# Output of a DFT surrogate for materials that may not exist (not simulated directly)

Compound  Symmetry  Functional  ε2^inter(0.5 eV)
Ag-Zn compound Ag3Zn  #64  ML-r²SCAN  95
Pr5Cu3C (praseodymium copper carbide)  #193  ML-r²SCAN  68
Ca6MnZn5  Cmmm  ML-r²SCAN  67
Y-Pt-Au-Al compound Y2Pt3AuAl4  #115  ML-r²SCAN  86